Within ML-r²SCAN, Fr3Na2Ag4F9 in I4/mmm, tetragonal is found to have a predicted E_gap of 1.66 eV.